# Properties predicted by machine learning for materials that may not exist (not simulated directly)

[an ML model of the study of a defect (r2SCAN+rVV10, against HSE06's band edges)] Li₂O₁₀Se₃ [Cmc2₁], As atom occupying a Se lattice site (remark: further charges may be stable): defect's formation energy in mid-gap, under the growth that favours it = 1.52 eV
[ML-r2SCAN meta-GGA] ordered Ge₀.₃₁₂₅Si₀.₆₈₇₅ [Cm]: formation energy = -0.01 eV per atom
[ML-r2SCAN with HSE06's shift] glassy Si₀.₆B₀.₃₂Ta₀.₀₈O₁.₈₈ (remark: a learned potential made the glass; this method failed a lab check): estimated Tauc gap = 6.06 eV
[ML-r2SCAN meta-GGA] glassy Ni₀.₇₆W₀.₀₉Mo₀.₀₄N₀.₁₁ (remark: a learned potential made the glass; the modulus is about 15% above a fully relaxed glass's): Young's modulus = 133 GPa
[ML-r2SCAN+rVV10] two-layer AcS₃ slab (remark: this method failed a lab check): work of separation = 0.304 J/m²
[ML-r2SCAN meta-GGA] Ir₃NbZn₂ [P3̄m1]: bulk modulus = 254 GPa
[ML-HSE06 hybrid DFT] glassy Y₀.₅Si₀.₄₃Ti₀.₀₄La₀.₀₃O₁.₇₃₅ (remark: a learned potential made the glass): estimated gap with tail states = 5.09 eV
[ML-PBEsol + spin-orbit coupling] Mg5Ga26Rh8W [P-3m1]: phonon-limited resistivity at 300 K = 60 μΩ cm
[ML-HSE06 hybrid DFT] As₃B₄CdS₅ [Cmmm], Mo atom occupying an As lattice site (remark: further charges may be stable): transition level above valence band (+1/0) = 0.45 eV
[ML-r2SCAN meta-GGA] NiTeF6 [Fdd2], (100) surface: surface energy = 0.32 J/m²
[ML-r2SCAN meta-GGA] glassy Zn₀.₇₅Ta₀.₂₅O₁.₃₇₅ (remark: a learned potential made the glass): static dielectric constant = 15.8
[ML-r2SCAN+rVV10] TiSe₂ contact to 1L-BiOCl: unrelaxed work of separation = 0.22 J/m²